Neither calculated nor measured, every value below is a machine-learned model's estimate of what the named method would find. Some random noise has been added.

ML-predicted r2SCAN puts the interfacial work of separation (both surfaces relaxed, impurity retained by the one that binds it more strongly) for the Pb(001)-on-B-ended NbB2(0001) (aluminium diboride structure) interface carrying an amount of H equivalent to 0.50 ML (remark: not checked against measurements) at 0.4 J/m².
In ML-predicted r2SCAN, the film-substrate work of separation (including relaxation, with the impurity remaining on the surface where it is more stable) associated with an overlayer of Mo(110) on antifluorite-type Na2O(111) with Mg at a dose of 3.8e14 cm^-2 at the buried interface (remark: not checked against measurements) is about 1.64 J/m2.
Q: What is the ML-predicted r2SCAN separation energy per unit area (after relaxation, impurity kept on the side that minimizes the energy) for a film of Mo(110) on ZrO2(001) (tetragonal zirconia structure) with F at a coverage of 1/2 ML at the interface (remark: not checked against measurements)? A: about 1.7 J/m2.
In this work, the film-substrate work of separation (including relaxation, with the impurity remaining on the surface where it is more stable) for Pd(001) on CaO(001) (rock salt structure) with a sheet density of 1.1e15 B atoms per cm² where the two meet (remark: not checked against measurements) at the ML-predicted r2SCAN level is about 1.7 J/m2.
